According to ML-r²SCAN, AlCrOS$_2$ (C2/m) (evaluated at temperature T = 300 K) has a phonon thermal conductivity of the isotopically pure crystal of 21.9 W/m-K. According to ML-r2SCAN+rVV10, HgCd$_7$S$_8$ (Cmcm) has a mean κ$_{lat}$ at 300 K with no phonon–isotope scattering (r2SCAN phonon BTE) of 2.14 W/m-K. At the ML-r²SCAN level, SrZrSc2Si3O12 (P-1) (at 300 K) shows a phonon thermal conductivity of the isotopically pure crystal of 3.4 W/m-K. At the ML-r²SCAN level, Cu$_6$HfO$_8$ (Fm$\bar{3}$m) (evaluated at temperature T = 300 K) shows a phonon thermal conductivity of the isotopically pure crystal of 10.3 W/m-K. At the ML-r²SCAN level, triphosphorus pentanitride (P$_3$N$_5$) (Imm2) (evaluated at temperature T = 300 K) shows a phonon thermal conductivity of the isotopically pure crystal of 87 W/m-K. At the ML-r²SCAN level, Li$_6$NbSb$_3$P$_6$O$_{28}$ (Cc) (evaluated at temperature T = 300 K) shows a phonon thermal conductivity of the isotopically pure crystal of 1.89 W/m-K. According to ML-r²SCAN, C$_{19}$H$_{20}$O$_4$ (P1) (evaluated at temperature T = 300 K) has a phonon thermal conductivity of the isotopically pure crystal of 1.35 W/m-K. At the ML-r²SCAN level, Ca$_6$Hf$_3$As$_6$Rh$_5$O$_{36}$ (Cm) (evaluated at temperature T = 300 K) shows a phonon thermal conductivity of the isotopically pure crystal of 3.12 W/m-K. At the ML-r2SCAN+rVV10 level, Na$_2$Mn$_3$S$_4$ (P1) (evaluated at temperature T = 300 K) shows a phonon thermal conductivity of the isotopically pure crystal of 1.37 W/m-K. According to ML-r2SCAN+U, Zn$_2$Mn$_2$V$_2$O$_9$ (Pnma) (evaluated at temperature T = 300 K) has a phonon thermal conductivity of the isotopically pure crystal of 2.03 W/m-K. At the ML-r2SCAN+rVV10 level, cesium hexafluorotitanate (Cs$_2$TiF$_6$) (I$\bar{4}$m2) (evaluated at temperature T = 300 K) shows a phonon thermal conductivity of the isotopically pure crystal of 0.77 W/m-K. At the ML-r²SCAN level, CaZnO$_2$ (Immm) shows a mean κ$_{lat}$ at 300 K with no phonon–isotope scattering (r2SCAN phonon BTE) of 5.5 W/m-K. According to ML-r²SCAN, CaCuO$_2$ (P3m1) has a mean κ$_{lat}$ at 300 K with no phonon–isotope scattering (r2SCAN phonon BTE) of 8.4 W/m-K. According to ML-r²SCAN, potassium dodecahydro-closo-dodecaborate (K$_2$B$_{12}$H$_{12}$) (Fm$\bar{3}$) (evaluated at temperature T = 300 K) has a phonon thermal conductivity of the isotopically pure crystal of 1.23 W/m-K. At the ML-r²SCAN level, N (Fd-3m) (at 300 K) shows a phonon thermal conductivity of the isotopically pure crystal of 34 W/m-K. At the ML-r2SCAN+U level, MnMoF$_5$ (P1) (evaluated at temperature T = 300 K) shows a phonon thermal conductivity of the isotopically pure crystal of 1.91 W/m-K.